At the ML-r²SCAN+rVV10, quasi-harmonic to first order level, BiSb (space group R3m, #160) shows a r²SCAN orientation-averaged coefficient of linear thermal expansion at 300 K of 11.4 ppm/K.
According to ML-r²SCAN, MgNi3N (space group Pm-3m, #221) has a bulk modulus B_0 of 188 GPa.
At the ML-r²SCAN+U level, TlMnO2(ErO3) (space group P1, #1) shows an enthalpy of formation of -2.21 eV per atom.
According to ML-HSE, the (10-11) surface plane of Al2In2Rh4Se3O9 (space group R3m, #160) (from the bulk band edges) has a VBM depth below vacuum of 5.70 eV.
At the ML-r²SCAN level, Li4BeAsP7 (space group F-43m, #216) shows an estimated band-gap energy of 0.46 eV.
At the ML-r²SCAN level, Ag3Sb on an AlGaN2 (000-1) substrate shows an areal energy density of the interface of 1.88 J m-2.
At the ML-r²SCAN with hybrid band edges level, a Ge7Sn channel with an amorphous Al0.5Zr0.5O1.07N0.46 dielectric (remark: a learned potential made the glass; this method failed a lab check) shows a conduction band offset (Al0.5Zr0.5O1.07N0.46 minus Ge7Sn) of 2.27 eV.
According to ML-r²SCAN, ScCu5Zn7 (space group P4/mmm, #123) has an estimated band-gap energy of 0.00 eV.
According to ML-r²SCAN+rVV10 with HSE06 band edges, monolayer GaS on Pb(110) (remark: this method failed a lab check) has an E_c − E_F at the interface of 0.42 eV.
At the ML-PBEsol with spin–orbit coupling level, Sc5Nb8V2Rh5 (space group Immm, #71) shows an electrical resistivity at 300 K of 63 μΩ·cm.
According to ML-r²SCAN, the (10-2) surface of Ba3TiSi2O9 (space group P21/c) has a VBM depth below vacuum of 5.18 eV.
According to an ML model of a learned potential, amorphous Al35Si35Mg30 oxide has a specific mass of 2.64 g/cm3.